Surrogate-model predictions for real and hypothetical materials:

When cubic PbF2(111) on a tetragonal CuBS2(101) substrate is calculated with ML-r2SCAN+rVV10 with HSE06 band edges, the barrier height for holes going from PbF2 to CuBS2 is -2.43 eV. When Mg5VSnBiO10 (space group C2) is calculated with ML-HSE06 hybrid DFT, the predicted band gap is 2.41 eV. We ran ML-r2SCAN meta-GGA on Sm3B3Pd9PtPb2 (space group P4mm) and found that its G is 42.1 GPa. When non-crystalline TiNbHf (atomic ratio Ti:Nb:Hf = 57:31:12) is calculated with ML-r2SCAN meta-GGA (remark: a learned potential made the glass), the formation energy is 0.16 eV per atom. When NbGaOsPt3W (space group Cmc21) is calculated with ML-DFT (PBEsol), the bulk modulus K is 272 GPa. When TiB2 on AlN(000-1) is calculated with ML-r2SCAN with HSE06 band edges (remark: this method failed a lab check), the Schottky barrier to the conduction band is 0.62 eV. When TiAsTeSe glass (atomic ratio Ti:As:Te:Se = 13:28:24:35) is calculated with ML-r2SCAN+rVV10 (remark: a learned potential made the glass), the density (d) is 4.80 g/cc. We ran ML-r2SCAN+rVV10 on Te7O6F30 (space group P-1) and found that its formation energy per atom is -1.97 eV per atom.